Properties predicted by machine learning for materials that may not exist (not simulated directly)

Calculations on silicon(001) with a tantalum diboride overlayer, with interfacial Y with ML-r2SCAN with HSE06 band edges (remark: this method failed a lab check) yield an n-type Schottky barrier of 0.3 eV.
Calculations on R-3m SnSb2Te4(0001) on P21/c NdSe2(100) with ML-r2SCAN+rVV10 (remark: this method failed a lab check) yield an ideal work of separation (W_sep) of 0.4 J/m^2.
Calculations on a SrPr2O4(201) slab (Pnma) (from the bulk band edges) with ML-r2SCAN meta-GGA (remark: 4f levels left out) yield an IP of 4.9 eV.
With ML-r2SCAN meta-GGA, we obtain for a crystalline TaCu/amorphous alumina stack (remark: a learned potential made the glass) a W_sep (unrelaxed) of 2.8 J/m^2.
With ML-DFT (PBEsol), we obtain for an ordered Ta2.5Nb0.5C2(001) slab (C2/m) a vacuum work function of 3.5 eV.
With ML-HSE06 + SOC, we obtain for In0.125Ga0.875As/Al0.25Ga0.75As0.625Sb0.375 on InP(001) (remark: this method failed a lab check) an Ev(In0.125Ga0.875As) - Ev(Al0.25Ga0.75As0.625Sb0.375) of -0.1 eV.
Calculations on K3Ta8O21 (P6_3/mcm) with ML-HSE06 hybrid DFT yield an estimated energy gap of 0.0 eV.
Calculations on a C(As) center in BaGe2As2 (P4_2mc) with ML-HSE06 hybrid DFT (remark: further charges may be stable) yield a (0/+) defect level above the top of the valence band of 0.0 eV.
With ML-r2SCAN+rVV10, we obtain for amorphous germanium-arsenic-tellurium (9 at.% Ge, 12 at.% As and 79 at.% Te) (remark: a learned potential made the glass) an elastic modulus (E) of 19 GPa.
With ML-r2SCAN+rVV10, we obtain for amorphous indium-germanium-tellurium (10 at.% In, 36 at.% Ge and 54 at.% Te) (remark: a learned potential made the glass) a formation energy per atom (E_form) of 0.0 eV per atom.
Calculations on Li6CuCl8 (I4/mmm) (temperature: 300) with ML-r2SCAN meta-GGA yield a mean κ_lat at room temperature with no phonon–isotope scattering (r2SCAN phonon BTE) of 1.3 W m-1 K-1.
With ML-r2SCAN with HSE06 band edges, we obtain for a Mg(Sr) center in SrCuSF (P4/nmm) (under the most favorable growth conditions for the defect) (remark: further charges may be stable) a defect formation energy with EF halfway between the VBM and CBM of 1.2 eV.
With ML-RPBE, we obtain for a TiMn3(11-20) slab (P3m1) an O adsorption energy (RPBE) of -2.2 eV.
Calculations on Pr2Zr3Ga12FePd9 (R3m) with ML-r2SCAN meta-GGA yield a shear modulus of elasticity of 53 GPa.
Calculations on amorphous Hf32Ta28Zr25Ti15 oxide with ML-r2SCAN+rVV10 (remark: a learned potential made the glass) yield a mass density of 7.3 g/cm3.
With ML-r2SCAN meta-GGA, we obtain for a Ti3Ca/amorphous zirconia stack (remark: a learned potential made the glass) a W_sep (unrelaxed) of 3.7 J/m^2.